Source of all values: a machine-learned model estimating the named method's output, not calculations or measurements. Some random noise has been added.

Note on an interface between Nb and SiGe(110) containing an extra Hf atom between lattice sites (remark: an idealized interface): segregation energy (dopant energy at the best interface site minus that inside the semiconductor) with ML-predicted r2SCAN is -4.0 eV.
This section concerns an interstitial C atom at the interface between PtIn2 and Si(001) (remark: an idealized interface), whose interface segregation energy (lowest-energy interface site minus semiconductor bulk site) in ML-predicted r2SCAN is -2.2 eV.
Estimated segregation energy (final minus initial energy as the dopant leaves the semiconductor interior for the best interface site) for an interface between ErS and Si(111) containing Mn at an interstitial site (remark: an idealized interface) (ML-predicted r2SCAN): -0.67 eV.
The solute segregation energy (energy with the dopant at its preferred interface site less that with it in the semiconductor) for one Ni atom in an interstitial position at the interface of RuO2 on SiGe(110) (remark: an idealized interface), according to ML-predicted r2SCAN, is -1.5 eV.
